Surrogate-model predictions (not simulated directly).

Q: What does ML-r2SCAN with hybrid band edges give for Hf0.6Sr0.4O1.6 deposited on Si3Ge (remark: a learned potential made the glass; this method failed a lab check)?
A: The electron barrier is 1.88 eV.